| Compound | Symmetry | Theory | CB1–CB2 separation within the CBM spin channel [eV] |
|---|---|---|---|
| Ba1 Br6 F6 Ra1 U2 | Pmn2₁, No. 31 | ML-r²SCAN+rVV10 | 0.0 |
| GaFe3Sb2(PO4)6 | P1 | ML-r²SCAN+U | 0.1 |
| K2PbCu(NO2)6 | Fmmm | ML-r²SCAN | 0.9 |
| Ni1 O6 Pd2 Rb2 | C2, No. 5 | ML-r²SCAN+U | 0.1 |
| O24 P6 Ti3 V2 W1 | R3, No. 146 | ML-r²SCAN+U | 0.0 |
| MoO(OH) | R3m | ML-r²SCAN+U | 0.4 |
| Co3 Nb1 O18 Ra4 Sr2 Ta2 | P-1, No. 2 | ML-r²SCAN+U | 0.0 |
| Cr6Sb8O25 | P-1 | ML-r²SCAN+U | 0.1 |
| B12 Cs5 F3 H12 Ni1 | P1, No. 1 | ML-r²SCAN | 0.5 |
| Bi1 Cl6 Cs1 Mn1 | P312, No. 149 | ML-r²SCAN+U+rVV10 | 0.2 |
| Cr1 F8 Na2 | P-1, No. 2 | ML-r²SCAN | 0.1 |
| Ca6 Cr1 Cs1 F15 O1 | Cm, No. 8 | ML-r²SCAN+U | 2.3 |
| C₃H₇VNiO₇ | P2₁2₁2₁, No. 19 | ML-r²SCAN+U+rVV10 | 0.0 |
| F8 Mn1 Na6 | Immm, No. 71 | ML-r²SCAN+U | 2.3 |
| Ca1 F6 Ir1 | R-3, No. 148 | ML-r²SCAN | 2.8 |
| Cd1 Ga6 I18 Mn3 Pb2 | P-1, No. 2 | ML-r²SCAN+U+rVV10 | 0.1 |
| Ba2 Cr1 H7 | C2/c, No. 15 | ML-r²SCAN | 0.0 |
| Ba1 Cl6 Na2 Ni1 | Fm-3m, No. 225 | ML-r²SCAN+U | 0.0 |
| KRa3OsO6 | R-3c | ML-r²SCAN | 0.0 |
| Ba2 Fe1 N6 | Cmce, No. 64 | ML-r²SCAN | 0.0 |
| Ca1 O8 Pu1 Th2 | Pm-3m, No. 221 | ML-r²SCAN | 0.1 |
| Hg1 O8 Ru1 V2 | C2/m, No. 12 | ML-r²SCAN | 0.1 |
| Ac1 Br1 N2 Pu1 | P2₁/m, No. 11 | ML-r²SCAN+rVV10 | 0.0 |
| F6 Hg3 Mo1 S2 | P-1, No. 2 | ML-r²SCAN+U | 0.5 |
| C16H20Co3Si14O12 | P-1 | ML-r²SCAN+rVV10 | 0.1 |
| Cr4 La3 Mn4 O24 Sr5 | P1, No. 1 | ML-r²SCAN+U | 0.1 |
| FeMnF6 | R-3 | ML-r²SCAN+U | 0.7 |
| Cl8 Co3 Cs2 | R-3m, No. 166 | ML-r²SCAN+U | 0.0 |
| Fr2 S6 U1 Y2 | C2/m, No. 12 | ML-r²SCAN+rVV10 | 0.1 |
| Mg3 S4 Se3 V2 | R3, No. 146 | ML-r²SCAN+rVV10 | 0.1 |
| As6 Cu1 O24 Sb2 Ti3 | P1, No. 1 | ML-r²SCAN+U | 1.0 |
| Au4 Cu2 Mn3 Ni6 O20 | P-1, No. 2 | ML-r²SCAN+U | 0.1 |